Sn-Rh-Ga compound SnRh₄Ga₃ in P4/mmm / ML-DFT-r2SCAN / density of states at the Fermi energy 0.303 per eV per atom
Tm-Pt compound Tm₃Pt₄ in R3̄ / ML-DFT-r2SCAN / density of states at the Fermi energy 0.328 per eV per atom
Sc2AlN in R-3m / ML-DFT-r2SCAN / density of states at the Fermi energy 0.478 per eV per atom
Sr₁₆Mn₈Sn₂₁Ge₃₂Te₃ in P3̄1m / ML-DFT-r2SCAN / density of states at the Fermi energy 0.179 per eV per atom
Y₆CuAgRu₄Pt₆ in P2₁/m / ML-DFT-r2SCAN / density of states at the Fermi energy 0.489 per eV per atom
Ca₂Ni₄ZnGe₃ (calcium nickel zinc germanide) in P4̄m2 / ML-DFT-r2SCAN / density of states at the Fermi energy 0.590 per eV per atom
Sr₂HfZrC₃ (strontium hafnium zirconium carbide) in P2₁/c / ML-DFT-r2SCAN / density of states at the Fermi energy 0.212 per eV per atom
Sr-Pt-Pd-In compound Sr₂PtPd₄In₃ in P4̄m2 / ML-DFT-r2SCAN / density of states at the Fermi energy 0.471 per eV per atom
La2PtAg4Ga3 in P-4m2 / ML-DFT-r2SCAN / density of states at the Fermi energy 0.636 per eV per atom
Sc₂WRuC₃ (scandium tungsten ruthenium carbide) in Cm / ML-DFT-r2SCAN / density of states at the Fermi energy 0.355 per eV per atom
Ca₂Y₂Mg₂VSn in P4/mmm / ML-DFT-r2SCAN / density of states at the Fermi energy 0.497 per eV per atom
HoPd₂Ge (holmium palladium germanide) in Pnma / ML-DFT-r2SCAN / density of states at the Fermi energy 0.331 per eV per atom